In place of calculations or measurements, all entries below give a machine-learned model's estimate of what the named method would yield. Some random noise has been added.

The surrogate r2SCAN data give the interfacial segregation energy (energy at the preferred interface site, taking the semiconductor interior as zero) for carbon at an interstitial site at the junction of Pb and Si(111) (remark: an idealized interface) as -0.8 eV.
Based on surrogate r2SCAN, the segregation energy for an extra palladium atom between lattice sites in the interfacial region of Zr2Rh/Ge(111) (remark: an idealized interface) is estimated at about -2.1 eV.
[surrogate r2SCAN] The segregation energy (best interface site versus semiconductor bulk, negative values favour pile-up) for the Zn_i defect at the plane of contact between YRh2 and SiGe(001) (remark: an idealized interface) is about -2.5 eV.
The surrogate r2SCAN result for the segregation energy (energy change on moving the dopant from inside the semiconductor to its most stable interface site) of the Sn_Si substitutional defect at the Si(110) face beneath a layer of Ca (remark: an idealized interface) is -0.7 eV.
The entry for La3Sn7 on Ge(001) with interstitial zinc at the interface (remark: an idealized interface) records the surrogate r2SCAN bulk-to-interface transfer energy (dopant energy at the best interface site minus that in the semiconductor) as -1.4 eV.
Going by surrogate r2SCAN, the segregation energy (minimum dopant energy over interface sites minus its energy within the semiconductor) for one boron atom in an interstitial position at the HfC (rock salt)/SiGe(001) interface (remark: an idealized interface) should be -3.6 eV.
The best-site segregation energy that surrogate r2SCAN assigns to one tellurium atom in place of a host Si atom at the interface between Ag and Si(110) (remark: an idealized interface) is about -2.2 eV.
For the bulk-to-interface transfer energy (dopant energy at the best interface site minus that in the semiconductor) for an interface between TiIr3 and Si(001) containing an extra boron atom between lattice sites (remark: an idealized interface), the surrogate r2SCAN value is -3.3 eV.
Modelling an interstitial niobium atom placed at the Ru-on-Si(110) interface (remark: an idealized interface) with surrogate r2SCAN, one finds that the segregation energy (dopant energy at the best interface site minus that inside the semiconductor) is -2.61 eV.
Going by surrogate r2SCAN, the segregation energy (minimum dopant energy over interface sites minus its energy within the semiconductor) for interstitial iron at the boundary between Si(110) and a film of EuSi2 (remark: an idealized interface) should be about -3.1 eV.
Evaluating the interfacial dopant segregation energy for the C_Si substitutional defect at the Si(111) face beneath a layer of Mo3Ge (remark: an idealized interface) with surrogate r2SCAN gives -0.4 eV.
The surrogate r2SCAN functional places the segregation energy for the chlorine interstitial at the interface of Si(111) with an overlayer of Mo (bcc) (remark: an idealized interface) at -1.2 eV.
With the surrogate r2SCAN functional, the minimum segregation energy (interface minus semiconductor interior, at the most favourable site) for an interface between Ru2Si (Co2Si type) and SiGe(110) containing a substitutional arsenic atom (remark: an idealized interface) works out to -0.7 eV.
Note on beryllium on a host lattice site placed at the amorphous Sc0.9Hf0.1O1.55-on-Si(001) interface (remark: an idealized interface; a learned potential made the glass): segregation energy (dopant energy at the best interface site minus that inside the semiconductor) with surrogate r2SCAN is about -1.1 eV.
With exchange and correlation described by surrogate r2SCAN, the interfacial dopant segregation energy for the amorphous Ga0.9Al0.1O1.5/Si(001) heterointerface hosting oxygen at an interstitial site (remark: an idealized interface; a learned potential made the glass) is about -1.7 eV.
